Wherever a method is named below, the value is a machine-learned estimate of what it would give, not a calculation or measurement. Some random noise has been added.

System: an interface between Ti3Rh5 and Si(110) containing the Mo_i defect (remark: an idealized interface); functional: ML-DFT (r2SCAN); interfacial segregation energy (energy at the preferred interface site, taking the semiconductor interior as zero): -2.3 eV.
We report the ML-DFT (r2SCAN) segregation energy per atom (most stable interface position minus a position inside the semiconductor) for the Mg-on-Si substitution at the interface of SiGe(100) with an overlayer of V3Si (A15) (remark: an idealized interface) as -2.0 eV.
[ML-hybrid DFT (HSE06)] The binding energy (positive if they attract) (between neutral defects) for Mg on La's site next to interstitial Ag in hexagonal La2O3 (P-3m1) is about 4.51 eV.
Note that the ML-DFT (r2SCAN) interfacial work of separation (both surfaces relaxed, impurity retained by the one that binds it more strongly) for the Au(111)/TiO2-terminated SrTiO3(001) interface after the addition of 0.92 ML of Mg (remark: not checked against measurements) is 0.86 J/m^2.
For the Li-Fe pair (Li_Al–Feᵢ) in theta-aluminium oxide, we find the ML-hybrid DFT (HSE06) binding energy (neutral defects, isolated defects minus complex) to be 7.7 eV.
The ML-DFT (r2SCAN) value of the segregation energy (energy change on moving the dopant from inside the semiconductor to its most stable interface site) for an extra Ag atom between lattice sites at the Er5Si3 (Mn5Si3 type)/SiGe(100) interface (remark: an idealized interface) is -2.9 eV.
For interstitial Ru at the junction of ZrO1.71N0.19 and SiGe3(001) (remark: an idealized interface; a learned potential made the glass), the ML-DFT (r2SCAN) segregation energy per dopant atom is -1.31 eV.
Checked the ML-hybrid DFT (HSE06) binding energy for neutral defects (positive = bound) for Hf_Zn–Mn_i in zinc-blende ZnSe and got about 1.3 eV.
The ML-hybrid DFT (HSE06) value of the binding energy (energy cost of separating the pair) for neutral pair from neutral constituents for the scandium–molybdenum complex (Sc_i–Mo_i) in alpha-Al2O3 (R-3c) is 1.1 eV.
Entry for a pair made of a substitutional In atom and interstitial B in α-Ge: ML-hybrid DFT (HSE06) binding energy of the complex (energy released on pairing) for neutral pair from neutral constituents = 1.1 eV.
In ML-hybrid DFT (HSE06), the binding energy (positive if they attract) (between neutral defects) associated with a nearest-neighbor Ti_i–V_O pair in α-SnO is 0.34 eV.
Method: ML-hybrid DFT (HSE06); property: binding energy for neutral pair from neutral constituents (energy cost of separating the pair); structure: the F-W pair (F_Si–W_i) in zinc-blende SiGe (compositionally ordered alloy); value: 2.2 eV.
Going by ML-DFT (r2SCAN), the interfacial segregation energy for the TaGe2/Si(110) heterointerface hosting an extra N atom between lattice sites (remark: an idealized interface) should be -2.3 eV.
Within the ML-r²SCAN+rVV10 approximation, the film-substrate work of separation (including relaxation, with the impurity remaining on the surface where it is more stable) for Pt(111) deposited over 4.2 Ti atoms per square nanometre on corundum-type Al2O3(11-20) (remark: this method failed a lab check: a work of adhesion's change between two substrates) takes the value about 2.2 J/m^2.
With the ML-hybrid DFT (HSE06) functional, the pairing energy (positive if bound) for neutral defects for tellurium-site carbon paired with cadmium-site palladium in CdTe works out to 1.38 eV.
With exchange and correlation described by ML-hybrid DFT (HSE06), the binding energy of the complex (> 0 is attractive) for neutral defects for a complex of silicon-site gold and germanium-site hafnium in zincblende SiGe (ordered alloy structure) is about 0.8 eV.
